A fitted model's guesses.

- Ru1 Sr1 Zn3 (space group No. 221): ML-DFT-LDA compression modulus 84 GPa
- KRhGa2 (space group P4/nmm): ML-r2SCAN+rVV10 compression modulus 22 GPa
- Al1 Ga1 O5 Zr1 (space group No. 38): ML-r²SCAN compression modulus 189 GPa
- LaAg5In2 (space group C2/m): ML-r²SCAN compression modulus 75 GPa